# Neural-network predictions (not calculations)

Within ML-r²SCAN, Na5Sn2F13 (space group C2/m) (at 300 K) is found to have a κ_L (isotopically pure) of 1.2 W/(m K).
Within ML-r²SCAN, Pd7Ag2Zn6Mg2Sr3 (space group P4/mmm, tetragonal) is found to have a shear elastic modulus of 27 GPa.
AlNaSr2O4 (space group P2/m, monoclinic) was studied in ML-r²SCAN, where its m_e* equals 0.5 m0.
Within ML-HSE06, GaZn2Ag2LaTe2O12 (space group I41/acd, tetragonal) is found to have a predicted electronic band gap of 2.2 eV.